Estimates for ideal, clean interfaces

Task: estimate the ML-predicted r2SCAN+rVV10 result for Nb(110) on top of LaAlO3(11−20) (remark: this method failed a lab check: a work of adhesion's change between two substrates).
Answer: work of separation 1.96 J/m^2

Task: estimate the ML-predicted r2SCAN+rVV10 result for Cmcm Fe3Al2Si4(001) on Im-3m Mo(100).
Answer: work of separation 5.04 J/m^2

Q: What does ML-predicted r2SCAN+rVV10 give for a CaAg(001) [Cmcm]/Rh(111) [Fm-3m] stack?
A: The work of separation is 2.8 J/m^2.

Task: estimate the ML-predicted r2SCAN+rVV10 result for a Rh(110) [Fm-3m]/BaS(100) [Fm-3m] stack (remark: this method failed a lab check: work of separation).
Answer: work of separation 1.47 J/m^2

Q: What does ML-predicted r2SCAN+rVV10 give for a CoPt(101) [P4/mmm]/Fe3Al2Si4(001) [Cmcm] stack?
A: The work of separation is 3.98 J/m^2.

Task: estimate the ML-predicted r2SCAN+rVV10 result for a Mo3B2(110) [P4/mbm]/CuI(110) [F-43m] stack (remark: this method failed a lab check: work of separation).
Answer: work of separation 1.83 J/m^2

Q: What does ML-predicted r2SCAN+rVV10 give for a V2AlC(0001) [P63/mmc]/K2Se3(100) [Cmc21] stack (remark: this method failed a lab check: work of separation)?
A: The work of separation is 3.22 J/m^2.

Task: estimate the ML-predicted r2SCAN+rVV10 result for Pm-3m NdHg(111) on Fm-3m Co2FeAl(111).
Answer: work of separation 3.11 J/m^2

Q: What does ML-predicted r2SCAN+rVV10 give for a CaSe(100) [Fm-3m]/AlF3(0001) [R-3c] stack?
A: The work of separation is 0.37 J/m^2.

Task: estimate the ML-predicted r2SCAN+rVV10 result for a Ni2Si(101) [Pnma]/SnS(100) [Pnma] stack (remark: this method failed a lab check: work of separation).
Answer: work of separation 1.12 J/m^2

Q: What does ML-predicted r2SCAN+rVV10 give for P-3m1 PtTe2(0001) on Pm-3m ThRh3(111)?
A: The work of separation is 2.06 J/m^2.

Task: estimate the ML-predicted r2SCAN+rVV10 result for a SrZrN2(10-14) [R-3m]/Ge4As2Te7(0001) [R-3m] stack.
Answer: work of separation 0.66 J/m^2

Task: estimate the ML-predicted r2SCAN+rVV10 result for CoAl(110) on Sr-ended SrMoO3(001) (cubic perovskite structure) (remark: this method has passed no lab check, and failed one on pairs that react).
Answer: work of separation 1.28 J/m^2

Task: estimate the ML-predicted r2SCAN+rVV10 result for a Hf2S(0001) [P63/mmc]/WB2(0001) [P63/mmc] stack.
Answer: work of separation 5.86 J/m^2

Task: estimate the ML-predicted r2SCAN+rVV10 result for an Ag(110) [Fm-3m]/RbHoSe2(11-20) [R-3m] stack (remark: this method failed a lab check: work of separation).
Answer: work of separation 0.9 J/m^2

Task: estimate the ML-predicted r2SCAN+rVV10 result for a TiRe(110) [Pm-3m]/TaB(010) [Cmcm] stack.
Answer: work of separation 6.23 J/m^2

Q: What does ML-predicted r2SCAN+rVV10 give for a ThNi2(10-10) [P6/mmm]/Sc2C(01-11) [P-3m1] stack?
A: The work of separation is 3.43 J/m^2.

Task: estimate the ML-predicted r2SCAN+rVV10 result for a ZrTe(11-20) [P-6m2]/In(001) [I4/mmm] stack.
Answer: work of separation 1.32 J/m^2

Q: What does ML-predicted r2SCAN+rVV10 give for a Cu(110) [Fm-3m]/Ru(10-10) [P63/mmc] stack?
A: The work of separation is 3.77 J/m^2.

Task: estimate the ML-predicted r2SCAN+rVV10 result for a ZnAl2Te4(100) [I-4]/PbZrO3(001) [Pbam] stack.
Answer: work of separation 0.33 J/m^2

Task: estimate the ML-predicted r2SCAN+rVV10 result for a Ti(0001) [P63/mmc]/KNdTe2(10-11) [R-3m] stack (remark: this method failed a lab check: work of separation).
Answer: work of separation 1.18 J/m^2

Task: estimate the ML-predicted r2SCAN+rVV10 result for a Nb(110) [Im-3m]/CaSnF6(11-20) [R-3] stack (remark: this method failed a lab check: work of separation).
Answer: work of separation 2.41 J/m^2

Q: What does ML-predicted r2SCAN+rVV10 give for a TaAs(103) [I41md]/LuIr2(110) [Fd-3m] stack?
A: The work of separation is 3.22 J/m^2.

Task: estimate the ML-predicted r2SCAN+rVV10 result for a RbHoS2(0001) [R-3m]/La2O2Te(101) [I4/mmm] stack.
Answer: work of separation 0.85 J/m^2

Task: estimate the ML-predicted r2SCAN+rVV10 result for a HfH2(112) [I4/mmm]/Ir(100) [Fm-3m] stack.
Answer: work of separation 4.3 J/m^2

Q: What does ML-predicted r2SCAN+rVV10 give for Pm-3m Sr3BiN(110) on Fm-3m KCl(100)?
A: The work of separation is 0.37 J/m^2.

Task: estimate the ML-predicted r2SCAN+rVV10 result for a WP2(021) [Cmc21]/MgPd(111) [Pm-3m] stack.
Answer: work of separation 2.35 J/m^2

Task: estimate the ML-predicted r2SCAN+rVV10 result for a TaRu(101) [P4/mmm]/Pd2Ge(11-21) [P-62m] stack.
Answer: work of separation 3.63 J/m^2

Task: estimate the ML-predicted r2SCAN+rVV10 result for a Na(100) [Im-3m]/B6P(0001) [R-3m] stack (remark: this method failed a lab check: work of separation).
Answer: work of separation 1.36 J/m^2

Task: estimate the ML-predicted r2SCAN+rVV10 result for a WSi2(001) [I4/mmm]/VRh3(110) [Pm-3m] stack.
Answer: work of separation 4.98 J/m^2

Q: What does ML-predicted r2SCAN+rVV10 give for an AgLaOS(001) [P4/nmm]/InAs(100) [F-43m] stack?
A: The work of separation is 1.6 J/m^2.

Task: estimate the ML-predicted r2SCAN+rVV10 result for a Mg2V2O7(001) [P-1]/BaO2H2(001) [P21/c] stack.
Answer: work of separation 1.22 J/m^2